Properties predicted by machine learning for materials that may not exist (not calculations)

Calculations on Au11In9Zn4 (Cmmm) with ML-r2SCAN meta-GGA yield an estimated band gap of 0.00 eV.
With ML-r²SCAN+rVV10 with HSE06 band edges, we obtain for the RuGe(110)/SrTiO3(110) interface a valence offset (film less substrate) of 2.88 eV.
With ML-r2SCAN meta-GGA, we obtain for amorphous Ge46As8S46 (remark: a learned potential made the glass) a static dielectric constant of 16.9.
Calculations on Ba6ZrO8 (Fm-3m) with ML-r2SCAN meta-GGA yield a static dielectric constant of 26.6.
With ML-r²SCAN+rVV10 with HSE06 band edges, we obtain for I4/mmm WSi2(001) on Cmce Ba2PdF6(100) (remark: this method failed a lab check) an electron barrier of 1.18 eV.
Calculations on a (010)-oriented VS3O9 surface (Cc) with ML-r2SCAN meta-GGA yield an ionization energy of 6.11 eV.
With ML-DFT (PBEsol), we obtain for ScHf7Os8 (Pm-3m) a bulk modulus of 236 GPa.
Calculations on a neutral vacancy on the F sublattice in Rb2WOF6 (C2) (F-rich limit) with ML-r²SCAN+U yield a formation energy of 4.59 eV.
Calculations on a (10-10)-oriented Mn2PtO6 surface (P321) with ML-r2SCAN meta-GGA yield an ionization energy of 6.80 eV.
With ML-r2SCAN meta-GGA, we obtain for amorphous silicon scandium oxynitride (Si0.9Sc0.1O1.016N0.623) (remark: a learned potential made the glass) an estimated gap with tail states of 3.15 eV.
With ML-r²SCAN+rVV10, we obtain for I4/mmm ZrAl3(001) on I-42d CuGaSe2(110) (remark: this method failed a lab check) a work of separation of 1.57 J/m².
Calculations on a (20-1)-oriented GaTe surface (C2/m) with ML-r²SCAN+rVV10 yield an ionization energy of 5.21 eV.
Calculations on amorphous Te0.71Ti0.15La0.14Ox with ML-r2SCAN meta-GGA (remark: a learned potential made the glass) yield a static dielectric constant of 21.7.
Calculations on the AgInS2(110)/PbZrO3(001) interface with ML-r²SCAN+rVV10 with HSE06 band edges yield a valence offset (film less substrate) of 1.16 eV.
With ML-r2SCAN meta-GGA, we obtain for KScSi2O6 (C2/c) an electronic permittivity by r2SCAN of 2.99.
With ML-r²SCAN+rVV10 with HSE06 band edges, we obtain for an Y2C(10-14)/SiS2(010) Schottky contact (remark: this method failed a lab check) an electron barrier of 1.24 eV.
With ML-r2SCAN meta-GGA, we obtain for Mg3MoP4 (P-6m2) a bulk modulus of 92 GPa.
With ML-r2SCAN meta-GGA, we obtain for amorphous As0.65Te0.23Mg0.12 (remark: a learned potential made the glass) a static dielectric constant of 18.8.
With ML-r2SCAN meta-GGA, we obtain for YP5 (P21/m) a static dielectric constant of 13.6.
Calculations on the (01-12) surface of AlF3 (R-3c) (from the bulk band edges) with ML-HSE06 hybrid DFT yield an ionization energy of 12.06 eV.
With ML-r²SCAN+rVV10, we obtain for bilayer Mg3Se4O10(OH)2 (remark: this method failed a lab check) a work of separation of 0.280 J/m².
Calculations on Na3Y3US8 (R-3m) with ML-r2SCAN meta-GGA yield a hole mass of 10.5 m_e.
Calculations on a bilayer of NiPS3 with ML-r²SCAN+rVV10 (remark: this method failed a lab check) yield a work of separation of 0.276 J/m².
With ML-r2SCAN meta-GGA, we obtain for GaCr3HfSe8 (R3m) a hole mass of 2.09 m_e.